LaRh12B6 (Fm-3m) by ML-r2SCAN => ħω_p 3.49 eV
Rh2AgZn3 (P4/mmm) by ML-r2SCAN => ħω_p 5.38 eV
Zr6Zn9NiPd9Au6 (P1) by ML-r2SCAN => ħω_p 2.92 eV
Fe3Ru4Al8 (R-3m) by ML-r2SCAN => ħω_p 2.94 eV
TmBi2 (P63/mmc) by ML-r2SCAN => ħω_p 3.34 eV
SnLiTe2 (I4/mmm) by ML-r2SCAN+rVV10 => ħω_p 4.38 eV
Mg3Pt4Al (P4/mmm) by ML-r2SCAN => ħω_p 6.54 eV
BeTi6S12 (C2/m) by ML-r2SCAN => ħω_p 2.03 eV